Throughout this document, values are a machine-learned model's estimates of what the named functional would produce, not calculations or measurements. Some random noise has been added.

We report the ML-estimated HSE06 defect binding energy (pair and separate parts all uncharged, positive means bound) for the first-neighbour pair formed by B at a site normally held by Zr and a single Li atom replacing Zr in ZrSiO4 (I41/amd) as 1.8 eV.
Note that the ML-estimated r2SCAN work of adhesion (energy per area to part the interface into relaxed surfaces, leaving the impurity where the energy is lower) for Sn(100) deposited over 3.3 N atoms per square nanometre on lithium niobate-type LiNbO3(11-20) (remark: not checked against measurements) is about 0.7 J/m2.
The ML-estimated HSE06 defect-pair binding energy for the Au_Ge substitutional defect and a substitutional Be atom side by side in germanium (remark: all defects neutral) is 0.63 eV.
The value we adopt for the ML-estimated r2SCAN+rVV10 relaxed work of separation (impurity left on the energetically preferred surface) of Nb(110) on YF3(010) (β-YF3 structure) with an amount of S equivalent to 1/4 ML where the two meet (remark: this method failed a lab check: a work of adhesion's change between two substrates) is about 0.4 J/m².
ML-estimated r2SCAN puts the relaxed adhesion energy (work per area to split the interface, minimized over which surface keeps the impurity) for the interface between Pd(111) and corundum-type In2O3(11-20) containing B at an areal density of 7.6 nm^-2 (remark: not checked against measurements) at 1.7 J/m2.
With the ML-estimated r2SCAN+rVV10 functional, the relaxed work of separation for Rh(111) on Ga2O3(100) (β-gallia structure) with 10.4 O atoms per square nanometre between them (remark: this method failed a lab check: a work of adhesion's change between two substrates) works out to 0.56 J/m2.
If you need the defect-defect binding energy for S at a site normally held by O directly beside an extra C atom between lattice sites in bixbyite In2O3 (remark: all defects neutral), ML-estimated HSE06 gives -0.39 eV.
The ML-estimated r2SCAN result for the segregation energy (minimum dopant energy over interface sites minus its energy within the semiconductor) of As occupying one Si site at the interface of SiGe(001) with an overlayer of Ni3Si (remark: an idealized interface) is -0.97 eV.
